ML estimates for materials that may not exist:

* amorphous Sb25As32S38Se5: ML-r²SCAN+D3 (remark: a learned potential made the glass) estimated Eg (without band tails) 1.6 eV
* amorphous As29Se71: ML-r²SCAN+D3 (remark: a learned potential made the glass) estimated Eg (without band tails) 1.6 eV
* amorphous La57Al23Si20 oxide: ML-HSE06 (remark: a learned potential made the glass) estimated band gap including tail states 5.4 eV
* amorphous Ge27Si11Se34S28: ML-HSE06 (remark: a learned potential made the glass) estimated Eg (without band tails) 2.5 eV